Neural-network predictions for materials that may not exist (not simulated directly)

Task: estimate the ML-DFT-HSE06 result for Sr$_{12}$Ti$_{11}$TcO$_{36}$ (#99).
Answer: estimated band gap E$_g$ 2.38 eV

Q: What does ML-DFT-HSE06 give for Cs$_4$SnGeS$_6$ (#8)?
A: The estimated band gap E$_g$ is 3.48 eV.

Task: estimate the ML-DFT-HSE06 result for UHg₂Rb₃Se₆ (#12).
Answer: estimated band gap E$_g$ 1.84 eV

Task: estimate the ML-DFT-HSE06 result for BaYCoMnO$_5$ (#99).
Answer: estimated band gap E$_g$ 0.15 eV

Task: estimate the ML-DFT-HSE06 result for NaEu$_2$Ti$_3$Cl$_{13}$ (#115).
Answer: estimated band gap E$_g$ 1.46 eV

Task: estimate the ML-DFT-HSE06 result for Mo$_3$N$_4$H (#156).
Answer: estimated band gap E$_g$ 0.00 eV

Q: What does ML-DFT-HSE06 give for FeMnRu (#107)?
A: The estimated band gap E$_g$ is 0.00 eV.

Q: What does ML-DFT-HSE06 give for Rb$_2$NpCl$_5$Br (#14)?
A: The estimated band gap E$_g$ is 3.42 eV.

Task: estimate the ML-DFT-HSE06 result for ZnSbF$_5$ (#15).
Answer: estimated band gap E$_g$ 5.67 eV

Task: estimate the ML-DFT-HSE06 result for BaZrWNO$_8$ (#163).
Answer: estimated band gap E$_g$ 2.64 eV

Q: What does ML-DFT-HSE06 give for C₆H₁₀GdBr₃O₁₁P₂ (C2/c)?
A: The estimated band gap E$_g$ is 4.88 eV.

Q: What does ML-DFT-HSE06 give for SrCa$_2$Fe$_6$O$_{12}$ (#156)?
A: The estimated band gap E$_g$ is 2.99 eV.

Task: estimate the ML-DFT-HSE06 result for Na$_3$TcBr$_2$F$_6$ (#12).
Answer: estimated band gap E$_g$ 1.23 eV

Q: What does ML-HSE06 with spin-orbit coupling give for Cs$_4$Bi$_2$SbAs (#14)?
A: The estimated band gap E$_g$ is 0.78 eV.

Task: estimate the ML-DFT-HSE06 result for BaZr$_4$Sn$_2$O$_{13}$ (#14).
Answer: estimated band gap E$_g$ 5.18 eV

Q: What does ML-DFT-HSE06 give for UI₂Cl (#63)?
A: The estimated band gap E$_g$ is 1.69 eV.

Task: estimate the ML-DFT-HSE06 result for ScNdTe$_3$ (#62) (remark: 4f levels left out).
Answer: estimated band gap E$_g$ 0.76 eV

Task: estimate the ML-DD-RSH-CAM with spin-orbit coupling result for BaCd$_7$Te$_8$ (#216).
Answer: estimated band gap E$_g$ 1.67 eV

Task: estimate the ML-DFT-HSE06 result for Cu3P2Au3Se3S5 (P-4).
Answer: estimated band gap E$_g$ 1.54 eV

Q: What does ML-evGW0 give for barium calcium tungstate (#87)?
A: The estimated band gap E$_g$ is 5.14 eV.

Q: What does ML-DFT-HSE06 give for CrVO$_2$ClF (#156)?
A: The estimated band gap E$_g$ is 2.59 eV.

Q: What does ML-DFT-HSE06 give for Ba$_2$HfPoO$_6$ (#225)?
A: The estimated band gap E$_g$ is 3.87 eV.

Q: What does ML-DFT-HSE06 give for GaAl5O9 (P-3)?
A: The estimated band gap E$_g$ is 7.19 eV.

Task: estimate the ML-DFT-HSE06 result for NaCl-type thulium phosphide (remark: 4f levels left out).
Answer: estimated band gap E$_g$ 0.00 eV

Q: What does ML-GW (G0W0 from HSE06) give for K4Ag4BrF15 (Cm)?
A: The estimated band gap E$_g$ is 4.66 eV.

Q: What does ML-HSE06+D3 give for NaAs$_2$ (#98)?
A: The estimated band gap E$_g$ is 1.30 eV.

Q: What does ML-DFT-HSE06 give for Hf$_4$Ti$_3$RhO$_2$ (#123)?
A: The estimated band gap E$_g$ is 0.00 eV.

Task: estimate the ML-DFT-HSE06 result for CaMn$_2$P$_2$ (#164).
Answer: estimated band gap E$_g$ 1.39 eV

Q: What does ML-DFT-HSE06 give for NaGaPH (#156)?
A: The estimated band gap E$_g$ is 2.62 eV.

Q: What does ML-DFT-HSE06 give for CeZr$_2$Sn$_3$Se$_{12}$ (#44)?
A: The estimated band gap E$_g$ is 0.86 eV.

Q: What does ML-DFT-HSE06 give for Ba6SrHf(AlO3)6 (R-3)?
A: The estimated band gap E$_g$ is 5.74 eV.

Q: What does ML-DFT-HSE06 give for C$_{12}$H$_8$ClFO (#9)?
A: The estimated band gap E$_g$ is 3.75 eV.